Neural-network predictions for real and hypothetical materials:

Crystal & Symmetry & Case & Method & Surface energy per unit area [J/m²] \\
\hline
PdAg4Zn4 & I4/mmm & (3 0 1) surface plane & ML-r²SCAN & 1.02 \\